Ba2SrAg3Cu3Sn3S12 [P1, #1] by ML-DFT (r2SCAN) => bulk modulus K 43.0 GPa
Ba2CuTeO6 [Fm-3m, #225] by ML-r2SCAN+rVV10 => bulk modulus K 135 GPa